Estimated by a model fitted to DFT

At the surrogate r2SCAN+rVV10 level, the orthorhombic YGe3(010)/cubic LaRh2(100) interface shows a work of separation W_sep of 3.78 J m⁻². According to surrogate r2SCAN+rVV10, the cubic LaPb3(100)/orthorhombic Pd3Te2(010) interface has a work of separation W_sep of 1.86 J m⁻².